Machine-learning estimates, not calculations

Pm-3n Mo3Ge(100) on Fm-3m Pd(100) was studied in surrogate r2SCAN+rVV10, where its ideal work of separation equals 4.7 J/m2. P6/mmm YbSi2(11-21) on I4/mmm Gd2BiO2(001) was studied in surrogate r2SCAN+rVV10, where its ideal work of separation equals 2 J/m2. Within surrogate r2SCAN+rVV10, a ZrNi3(0001)/RbCaF3(100) stack (remark: this method failed a lab check: work of separation) is found to have an ideal work of separation of 1.1 J/m2. P63mc ZnO(11-20) on P-3m1 MgBe2N2(0001) was studied in surrogate r2SCAN+rVV10, where its ideal work of separation equals 1.8 J/m2. Within surrogate r2SCAN+rVV10, Pbcn FeAl3Si2(110) on Immm CsO(011) (remark: this method failed a lab check: work of separation) is found to have an ideal work of separation of 0.5 J/m2. a TiSi2(001) (Fddd)/LaCuOSe(101) stack was studied in surrogate r2SCAN+rVV10 (remark: this method failed a lab check: work of separation), where its ideal work of separation equals 1.5 J/m2. a Nb3Al2C(110)/Sr2Ta2O7(010) stack was studied in surrogate r2SCAN+rVV10 (remark: this method failed a lab check: work of separation), where its ideal work of separation equals 1.3 J/m2. Within surrogate r2SCAN+rVV10, a Mg2Si(110)/LiO(11-20) stack is found to have an ideal work of separation of 2.3 J/m2. a BaZnOS(001)/Th3N4(0001) stack was studied in surrogate r2SCAN+rVV10, where its ideal work of separation equals 0.7 J/m2. Within surrogate r2SCAN+rVV10, a HgIn(10-14)/ScVO4(110) stack (remark: this method failed a lab check: work of separation) is found to have an ideal work of separation of 0.5 J/m2. Within surrogate r2SCAN+rVV10, a HfN(100)/RaF2(111) stack (remark: this method failed a lab check: work of separation) is found to have an ideal work of separation of 0.8 J/m2. Within surrogate r2SCAN+rVV10, a TiAl(101)/Ti2GaC(0001) stack is found to have an ideal work of separation of 4.1 J/m2. an Ag(100)/PrCd(110) stack was studied in surrogate r2SCAN+rVV10, where its ideal work of separation equals 2 J/m2. a Nb(110)/LaAsTe(001) stack was studied in surrogate r2SCAN+rVV10 (remark: this method failed a lab check: work of separation), where its ideal work of separation equals 2.2 J/m2. a PrOBr(001)/CuGaTe2(110) stack was studied in surrogate r2SCAN+rVV10, where its ideal work of separation equals 0.2 J/m2. Pbcn V2C(110) on I4/m Nb5Se4(110) was studied in surrogate r2SCAN+rVV10, where its ideal work of separation equals 2.9 J/m2. Within surrogate r2SCAN+rVV10, a Ba3GeO(010)/In2S3(001) stack is found to have an ideal work of separation of 1.1 J/m2. Within surrogate r2SCAN+rVV10, a Co2AlSi2(0001)/As2Te3(100) stack (remark: this method failed a lab check: work of separation) is found to have an ideal work of separation of 0.6 J/m2. Within surrogate r2SCAN+rVV10, a ZrSi2(001)/TiAl3(001) stack is found to have an ideal work of separation of 3.1 J/m2. Within surrogate r2SCAN+rVV10, a V(100)/Co2AlSi2(01-11) stack is found to have an ideal work of separation of 3.8 J/m2. Within surrogate r2SCAN+rVV10, a NbIr3(100)/LaMg2(100) stack is found to have an ideal work of separation of 4 J/m2. Within surrogate r2SCAN+rVV10, Fm-3m BaO(100) on Pnnm InS(100) is found to have an ideal work of separation of 0.4 J/m2. Within surrogate r2SCAN+rVV10, a Mo2N(001)/MnSb(10-10) stack is found to have an ideal work of separation of 2.2 J/m2. Within surrogate r2SCAN+rVV10, a TiB2(10-11)/In(001) stack is found to have an ideal work of separation of 1.8 J/m2.